Bi1 In1 S3 (space group #62), for T = 300 K / ML-r²SCAN+rVV10 / monoisotopic lattice thermal conductivity 1.61 W/mK
V4As3 on GaP(001) / ML-r²SCAN with HSE06 band edges (remark: this method failed a lab check) / Schottky barrier height for electrons 1.24 eV